{"formula": "RbYTe2", "sg": "R-3m", "xc": "ML-r²SCAN+rVV10", "K0 [GPa]": 31.7}
{"formula": "AgMg2InSe4", "sg": "I-42m", "case": "fluorine-on-selenium substitution (F_{Se})", "xc": "ML-DFT-HSE06", "remark": "further charges may be stable", "(0/1-) CTL above the VBM [eV]": 1.68}
{"formula": "Ti4O5(101) deposited on CrN(100)", "xc": "ML-r²SCAN+rVV10 with HSE06 band edges", "remark": "this method failed a lab check", "n-type SBH [eV]": 0.40}
{"formula": "ScSi", "sg": "Pnma", "xc": "ML-DFT-r2SCAN", "intrinsic resistivity at 300 K [μΩ-cm]": 19.8}
{"formula": "In", "sg": "I4/mmm", "case": "dilute Y solute", "xc": "ML-DFT-r2SCAN", "heat of solution ΔH_sol from the pure element [eV]": -1.50}
{"formula": "Ca6Pd5Ni", "sg": "Immm", "xc": "ML-DFT-r2SCAN", "intraband plasma frequency [eV]": 3.81}
{"formula": "Zr-doped Mo at 800 K", "xc": "ML-DFT-r2SCAN", "Gibbs energy of GB segregation [eV]": -0.59}
{"formula": "Tl2ReO5", "sg": "P321", "xc": "ML-DFT-HSE06", "estimated band gap [eV]": 3.03}